Crystal & Space group & System & Functional & Remark & Result \\
\hline
Ba3Mn2O6 & Immm & neutral O vacancy, O-rich & ML-r2SCAN meta-GGA & - & formation energy 3.41 eV \\
In3AlP4 & P-43m & Sn on In's site & ML-HSE06 hybrid DFT & further charges may be stable & (0/+) charge transition level above the VBM 2.01 eV \\